Estimates for ideal, clean interfaces

## P4/mbm Ta3B2(110) on P42/mnm TiO2(110)
surrogate r2SCAN+rVV10 results
remark: this method failed a lab check: work of separation
work of separation per unit area: 2.92 J/m2

## hexagonal NbSe₂(0001) on monoclinic Sr₂B₂O₅(100)
surrogate r2SCAN+rVV10 results
remark: this method failed a lab check: work of separation
work of separation per unit area: 0.44 J/m2